Surrogate-model predictions

Q: What does ML-predicted r²SCAN+rVV10 give for the monoclinic TiO(20-1)/β′-NbRu(101) interface?
A: The work per unit area to separate the interface into two free surfaces is 3.54 J/m^2.

Task: estimate the ML-predicted r²SCAN+rVV10 result for the cubic Co<sub>2</sub>MnSi(111)/rhombohedral Ca<sub>2</sub>AsI(0001) interface (remark: this method failed a lab check: work of separation).
Answer: work per unit area to separate the interface into two free surfaces 0.71 J/m^2

Q: What does ML-predicted r²SCAN+rVV10 give for the cubic LuMg(100)/orthorhombic BaB<sub>2</sub>Se<sub>6</sub>(001) interface (remark: this method failed a lab check: work of separation)?
A: The work per unit area to separate the interface into two free surfaces is 4.12 J/m^2.

Task: estimate the ML-predicted r²SCAN+rVV10 result for the orthorhombic Sb<sub>2</sub>Se<sub>3</sub>(100)/spinel Mg<sub>2</sub>GeO<sub>4</sub>(110) interface.
Answer: work per unit area to separate the interface into two free surfaces 0.68 J/m^2